Mg3Ge2P3N7 [Pna2_1]
functional: ML-r2SCAN meta-GGA
remark: without LO-TO splitting
highest optical phonon frequency at Γ: 1062 cm⁻¹

Gd6InGe4At6Ru [C222_1]
functional: ML-r2SCAN meta-GGA
remark: without LO-TO splitting
highest optical phonon frequency at Γ: 231 cm⁻¹

V2C/AlN(000-1)
functional: ML-r2SCAN with HSE06 band edges
remark: this method failed a lab check
Schottky barrier to the conduction band: 2.30 eV

antimony(III) oxide [P-3m1]
functional: ML-HSE06 hybrid DFT
estimated electronic band gap: 2.89 eV

FeSe2Br8Cl2 [Pc], (100) surface, from the bulk band edges
functional: ML-r2SCAN+rVV10
ionization energy: 6.52 eV

ZrAl3/diamond(110)
functional: ML-r2SCAN meta-GGA
interface energy E_int: 3.62 J/m^2

Y4NAuO2 [P2/m]
functional: ML-r2SCAN meta-GGA
ħω_p: 3.15 eV

InAsO3 (001) [Pnma]
functional: ML-r2SCAN meta-GGA
ionization energy: 6.09 eV

GeTe(11-20) (R3m) on a GaN(0001) (P6_3/mmc) substrate
functional: ML-r2SCAN+rVV10
remark: this method failed a lab check
work per unit area to separate the interface into two free surfaces: 0.79 J/m^2

BaPdF4 [Cmc21]
functional: ML-r2SCAN+rVV10
static k value: 8.5

Ge0.48Te0.29Sb0.17Se0.06 glass
functional: ML-r2SCAN+rVV10
remark: a learned potential made the glass
formation energy per atom: 0.08 eV per atom

Ta3Nb3Ir2 [Pmm2]
functional: ML-r2SCAN meta-GGA
ħω_p: 3.98 eV

IrAs3(110) (Im-3)/Bi2OS2(001) (P4/nmm)
functional: ML-r2SCAN+rVV10 with HSE06 band edges
valence band step from Bi2OS2 to IrAs3: 1.54 eV

Cd3Ca3ZrSe8 [R-3m]
functional: ML-r2SCAN+rVV10
mh: 0.69 m_e

Ba3CaTi4O12 [I4mm], neutral oxygen vacancy defect, O-rich regime
functional: ML-r2SCAN meta-GGA
defect formation energy: 5.20 eV

Rb3VS4 [Pnma]
functional: ML-r2SCAN and r2SCAN+rVV10
static k value: 7.3